Task: estimate the ML-r2SCAN result for an Y5Ni2Si(110) slab (I4/mcm).
Answer: surface energy γ 1.14 J m⁻²